Learned estimates of DFT results (not calculations):

| Crystal | Symmetry | Method | Predicted band gap [eV] |
|---|---|---|---|
| C$_7$H$_6$Cl$_3$NO | P2$_1$2$_1$2$_1$, no. 19 | ML-r²SCAN+rVV10 | 3.9 |
| wurtzite CuH | - | ML-r²SCAN | 0.7 |
| K6OCl4 | R-3c | ML-r²SCAN+rVV10 | 2.4 |
| BaMgFe$_2$Pd$_4$ | P$\bar{4}$, no. 81 | ML-r²SCAN | 0.0 |